Machine-learning estimates, not calculations

CuAu-type InGaAs2, W on In's site next to interstitial F, an ordered alloy by estimated HSE06 (remark: shallow levels aren't counted) -> E_C − ε(+2/+1) 0.27 eV
Ge-I, C at a site normally held by Ge adjacent to Cr at an interstitial site by ML-estimated HSE06 (remark: shallow levels aren't counted) -> transition level below conduction band (+1/0) 0.26 eV
bixbyite In2O3 (Ia-3), Si_O substitutional defect in the first coordination shell of Ta substituting for In by ML-predicted HSE06 (remark: shallow levels aren't counted) -> ε(+2/+1) above the valence band maximum 1.69 eV
h-BN (P63/mmc), Al_B substitutional defect and a single Ag atom replacing B side by side by ML-predicted HSE06 -> binding energy (positive if they attract) (between neutral defects) 0.91 eV
zinc-blende GaAs, Be on Ga's site next to C on Ga's site by ML-estimated HSE06 -> pair binding energy for a Fermi level at the valence band's top 0.25 eV
monoclinic HfO2, W substituting for Hf adjacent to the Co interstitial by surrogate HSE06 (remark: shallow levels aren't counted) -> transition level above valence band (0/-1) 4.53 eV
cuprite (Cu2O), W at a site normally held by Cu in the first coordination shell of the Ni interstitial by ML-estimated HSE06 (remark: shallow levels aren't counted) -> thermodynamic 0/-1 level above the valence band 1.92 eV
rutile SnO2 (P42/mnm), Si on Sn's site next to interstitial H by ML-predicted HSE06 -> binding energy (positive if they attract) (Si_Sn(+1) + H_i(+1) → Si_Sn–H_i(+2)) 0.03 eV
diamond cubic Si, Cl substituting for Si and an interstitial Co atom on neighbouring sites by surrogate HSE06 -> binding energy (positive if they attract) (Cl_Si(0) + Co_i(+1) → Cl_Si–Co_i(+1)) 0.97 eV
zinc-blende CdTe, O atom at an interstitial site beside a Ta_Cd substitution by estimated HSE06 -> binding energy (Fermi level at the valence band's top) 0.2 eV
diamond, nearest-neighbour configuration of an extra Cu atom between lattice sites and the Sn-on-C substitution by ML-predicted HSE06 -> binding energy of the neutral pair 0.05 eV
wurtzite GaN (P63mc), Be interstitial beside Ti at a Ga site by estimated HSE06 (remark: shallow levels aren't counted) -> transition level above valence band (+2/+1) 2.88 eV
β-Ga2O3, substitutional Cl on the O sublattice paired with Li at a Ga site by estimated HSE06 -> binding energy (positive if they attract) (Fermi level at mid-gap) 1.67 eV
cubic BAs, K_B-Ta_B pair by ML-HSE06 (remark: shallow levels aren't counted) -> transition level above valence band (0/-1) 1.48 eV
MgO, Te in interstitial configuration with charge +2, rock-salt by ML-estimated r2SCAN -> migration barrier 1.63 eV
rock-salt TiN, substitutional Se on the N sublattice diffusing with a N vacancy by ML-r2SCAN -> kinetic barrier to long-range diffusion 3.79 eV
HfZrO4 (Pc), first-neighbour pair formed by a single B atom replacing Zr and substitutional Ga on the O site, an ordered alloy by ML-predicted HSE06 -> charge-conserving binding energy for B_Zr(-1) + Ga_O(0) → B_Zr–Ga_O(-1) 2.29 eV
ZrO2 (P42/nmc), W(i) in charge state +3, tetragonal by estimated r2SCAN -> kinetic barrier to long-range diffusion 2.39 eV
2H-WS2 (P63/mmc), Li_W-N_S complex by surrogate HSE06 -> fixed-charge binding energy (q = -2) -0.06 eV
tetragonal SrTiO3, Fe in place of one Ti atom beside Be at a Sr site by ML-HSE06 (remark: shallow levels aren't counted) -> energy of the 0/-1 transition above the valence band top 0.93 eV
BeO (P63mc), interstitial P atom carrying total charge -1, wurtzite by estimated HSE06 -> energy barrier for diffusion (excluding formation) 1.5 eV
α-Al2O3 (R-3c), Li-on-Al substitution in the first coordination shell of substitutional C on the Al site by ML-predicted HSE06 (remark: shallow levels aren't counted) -> -2/-3 level relative to the VBM 5.87 eV
α-quartz SiO2, interstitial Cu in the first coordination shell of an interstitial Li atom by ML-predicted HSE06 -> energy released by the reaction Cu_i(-1) + Li_i(+1) → Cu_i–Li_i(0) 1.95 eV
sinoite (Si2N2O), Al_Si-Zn_Si pair by ML-estimated HSE06 -> fixed-charge binding energy (q = -1) 0.44 eV